gold(111)–thorium dioxide (111) interface by ML-r2SCAN+rVV10 with HSE06 band edges => electron barrier 3.35 eV
rhombohedral calcium cyanamide (112̄0) with a cubic lanthanum monotelluride (100) overlayer by ML-r2SCAN+rVV10 with HSE06 band edges (remark: this method failed a lab check) => electron barrier 1.29 eV
a-(Al₀.₅₆La₀.₄₄)₂O₃ by ML-r2SCAN (remark: a learned potential made the glass) => static dielectric constant 16.0
LiO₄VZn in R3̄ by ML-r2SCAN+U => shear modulus 23.8 GPa
ScCu(SO4)(OH) in P21/m by ML-r2SCAN+rVV10 => predicted band gap 1.59 eV
SiV in C2/m, (101) face by ML-r2SCAN => work function 4.51 eV
zinc(101̄0)/ML molybdenum ditelluride junction by ML-r2SCAN+rVV10 with HSE06 band edges (remark: this method failed a lab check) => electron barrier 0.61 eV
a-Hf-Ta-Ti-O (cation ratio Hf:Ta:Ti = 49:35:16) by ML-r2SCAN+rVV10 (remark: a learned potential made the glass) => density 8.05 g/cm³
bcc lithium(100) grown on pyrochlore calcium pyroniobate (110) by ML-r2SCAN+rVV10 (remark: this method failed a lab check) => work of separation 1.43 J/m²
BLi₂O₃Rb in P2₁/c by ML-HSE06 => predicted band gap 6.04 eV
amorphous In/Si-doped SnO₂ (15 cation % In and 4 cation % Si) by ML-r2SCAN (remark: a learned potential made the glass) => static dielectric constant 14.5
zinc(0001)–PtCoO₂(011̄2) interface by ML-r2SCAN+rVV10 (remark: this method failed a lab check) => work of separation 1.58 J/m²
Al₀.₃₁₂₅In₀.₆₈₇₅As/Ge₀.₈₇₅Si₀.₁₂₅ interface grown on GaAs(110) by ML-HSE06 + SOC (remark: this method failed a lab check) => electron barrier from the first layer into the second 0.13 eV
amorphous SiO2/HfO2 with an oxide layer of 75% Al and 25% Lu by ML-r2SCAN (remark: a learned potential made the glass; this method failed a lab check; the HfO2 is largely crystalline) => threshold shift 0.025 V
amorphous Cr72Nb19Al9 oxide by ML-r2SCAN+rVV10 (remark: a learned potential made the glass) => density 3.98 g/cm³
cubic iron(100) grown on triclinic CaGe₂O₅(100) by ML-r2SCAN+rVV10 (remark: this method failed a lab check) => work of separation 2.01 J/m²
B₈CuLa₂O₁₆ in P2₁/c by ML-r2SCAN => energy of formation -2.77 eV per atom
purple plague (111)/ML bismuth oxybromide junction by ML-r2SCAN+rVV10 with HSE06 band edges (remark: this method failed a lab check) => electron barrier -0.49 eV
InAs/In0.375Al0.5Ga0.125As0.5Sb0.5 on InAs0.6875Sb0.3125(001) by ML-HSE06 + SOC (remark: this method failed a lab check) => hole barrier from the first layer into the second -0.13 eV
gallium nitride (0001)–LaCu₂ interface by ML-r2SCAN => interface energy 0.47 J/m²
Fr₂Mg₆SSb₂Te₉ in P1̄ by ML-r2SCAN+rVV10 => mean electron mass 0.79 electron masses
CoCuO₄Zn in Imma by ML-r2SCAN+U => mean electron mass 1.61 electron masses
CrF₆FrPb in P3 by ML-PBE0 (remark: without LO-TO splitting) => top optical phonon 554 cm⁻¹
Rb4Cu6O5 in P63/m, (11-20) surface by an ML model of the study of adsorption in HSE06 (starting from r2SCAN's structures) => adsorption energy of H by HSE06 0.12 eV